Estimates for ideal, clean interfaces

- Fm3̄m LaSb(100)/I4/mcm Ba₃SiO₅(001) stack: ML-estimated r2SCAN+rVV10 (remark: this method failed a lab check: work of separation) work of separation (WoS) 0.73 J/m2